Machine-learning estimates, not calculations

{"formula": "K (110) coating on C49-type TiSi2 (001)", "xc": "ML-r²SCAN+rVV10", "remark": "this method has passed no lab check, and failed one on pairs that react", "work of separation [J/m²]": 0.8}
{"formula": "Hf (0001) on top of Ge (111)", "xc": "ML-r²SCAN+rVV10", "remark": "this method failed a lab check: work of separation", "work of separation [J/m²]": 3.07}
{"formula": "HfRu (110) on top of ZrSi (010)", "xc": "ML-r²SCAN+rVV10", "work of separation [J/m²]": 3.52}
{"formula": "c-BN (110) on top of GdAlO3 (001)", "xc": "ML-r²SCAN+rVV10", "work of separation [J/m²]": 2.39}
{"formula": "Mg3Sb2 (10-11) on top of BaSiO3 (001)", "xc": "ML-r²SCAN+rVV10", "work of separation [J/m²]": 0.88}
{"formula": "Mg(0001) on ZrO2(111) (baddeleyite structure)", "xc": "ML-r²SCAN+rVV10", "remark": "this method failed a lab check: a work of adhesion's change between two substrates", "work of separation [J/m²]": 0.8}
{"formula": "Fm-3m Cu(111) on F-43m BP(110)", "xc": "ML-r²SCAN+rVV10", "remark": "this method failed a lab check: work of separation", "work of separation [J/m²]": 2.43}
{"formula": "Bi4Si3O12 (110) on top of Bi12SiO20 (110)", "xc": "ML-r²SCAN+rVV10", "work of separation [J/m²]": 0.95}
{"formula": "ZrCoBi (100) on top of RuAs2 (101)", "xc": "ML-r²SCAN+rVV10", "work of separation [J/m²]": 2.8}
{"formula": "Hf5Te4 (110) on top of Cu3VSe4 (110)", "xc": "ML-r²SCAN+rVV10", "remark": "this method failed a lab check: work of separation", "work of separation [J/m²]": 1}
{"formula": "P63/mmc Lu(0001) on Pm-3m BaNbO3(100)", "xc": "ML-r²SCAN+rVV10", "work of separation [J/m²]": 2.49}
{"formula": "hexagonal NbN (10-10) on top of NdCd (110)", "xc": "ML-r²SCAN+rVV10", "work of separation [J/m²]": 2.34}